Values estimated by a neural network for materials that may not exist (not first-principles results).

According to ML-r2SCAN meta-GGA, AgZn₁₆Sn₁₅As₂₄Se₈ (P1) has a modulus of rigidity of 26.6 GPa.
According to ML-r2SCAN meta-GGA, Ti₂RhPt (Pmmn) has a compression modulus of 201 GPa.
At the ML model of the study of a defect (r2SCAN, against HSE06's band edges) level, Cuᵢ in TiO₂ (Pbca) (remark: further charges may be stable) shows a defect formation energy E_f (E_F at midgap, most favorable chemical potentials) of 0.35 eV.
According to ML-r2SCAN meta-GGA, a (001)-oriented surface of Fe₉Si₄C₂ (I-42m) has a ΔE_ads(CO) at the r²SCAN level of -1.69 eV.
At the ML-r2SCAN meta-GGA level, LiGeBO₄ (I-4) shows a high-frequency dielectric constant of 2.88.
According to ML-r2SCAN+rVV10, Rb₂KGaAs₂ (P2/c) has a predicted E_g of 0.92 eV.
At the ML-r2SCAN+rVV10 with HSE06 band edges level, Zr(0001)/YTaO₄(−111) shows an n-type Schottky barrier of 1.25 eV.
At the ML-r2SCAN+rVV10 level, Mg6Ti2TlV9O33 (P-1) shows a compression modulus of 76 GPa.
According to ML-r2SCAN+rVV10 with HSE06 band edges, Mg(0001)/La₂O₃(0001) has an n-type Schottky barrier of 1.24 eV.
At the ML-r2SCAN meta-GGA level, the (021) surface of La6Pt2N (P21/c) shows an electron work function of 2.71 eV.
According to ML-r2SCAN+rVV10, Cs2NpCl6 (Cmmm) has a predicted E_g of 1.66 eV.
According to ML-r2SCAN meta-GGA, SbPd/a-Al₂O₃ (remark: a learned potential made the glass; this method failed a lab check) has an effective gate work function φ_m,eff of 4.76 eV.